Surrogate-model predictions for real and hypothetical materials (not calculations):

We ran ML-HSE06+SOC on an InAs/In0.5625Al0.4375As0.6875Sb0.3125 heterostructure, pseudomorphic on InSb(110) (remark: this method failed a lab check) and found that its VBM of InAs relative to In0.5625Al0.4375As0.6875Sb0.3125 is -0.08 eV.

We ran ML-r²SCAN+rVV10 on K2SrSnTe4 [I-42m, #121] and found that its mh* is 0.85 m_0.

When K2MgZn2S4 [C2/m, #12] is calculated with ML-r²SCAN, the electron effective mass is 0.33 m_0.

When a neutral O vacancy defect in Ni4Ta2O9 [Pbcn, #60] (oxygen chemical potential at its upper limit) is calculated with ML-r²SCAN+U+rVV10, the formation energy E_f is 5.19 eV.

When La3ScGa4Sn2 [P63/mmc, #194] is calculated with ML-r²SCAN, the unscreened plasma frequency is 2.22 eV.

We ran ML-r²SCAN with HSE06's shift on Ga0.47Te0.38Ba0.15 glass (remark: a learned potential made the glass; this method failed a lab check) and found that its estimated optical band gap (Tauc) is 1.18 eV.

We ran ML-r²SCAN+rVV10 on Cs4Sr7Y4MgTe16 [R3, #146] and found that its formation energy is -1.74 eV per atom.

When Pb3Lu on amorphous HfO2 is calculated with ML-r²SCAN (remark: a learned potential made the glass), the unrelaxed Wad is 1.49 J/m².

When the Zn–Ru exchange defect in Y4RuZn3 [P4/mmm, #123] (charge: 0) is calculated with ML-r²SCAN, the antisite pair formation energy (nearby sites) is 0.21 eV.

We ran ML-r²SCAN on a neutral O vacancy in BaGeMoO6 [P312] (O-rich) and found that its formation energy E_f is 3.28 eV.

When CsCu3TiSe4 [P21/m] is calculated with ML-r²SCAN+rVV10, the electron effective mass is 2.62 m_0.

When Fr3LiIrO4 [C2/c, #15] is calculated with ML-r²SCANh (remark: without LO-TO splitting), the highest optical phonon frequency at Γ is 737 cm^-1.

We ran an ML model of a dielectric-dependent hybrid+SOC on a BaHf0.25Ti0.75O3/LaIn0.5Lu0.5O3 heterostructure, pseudomorphic on KTaO3(001) (remark: this method failed a lab check) and found that its VBM of BaHf0.25Ti0.75O3 relative to LaIn0.5Lu0.5O3 is -0.34 eV.

When Sr4Nb5O15 [C2/m, #12] is calculated with ML-r²SCAN, the unscreened plasma frequency is 3.68 eV.

When ScGaB [P-6m2, #187] is calculated with ML-r²SCAN, the estimated E_gap is 0.00 eV.

When As2S3 [P2/c, #13] (temperature: 300) is calculated with ML-r²SCAN+rVV10, the isotopically pure average lattice thermal conductivity at 300 K (r2SCAN, BTE) is 2.45 W/mK.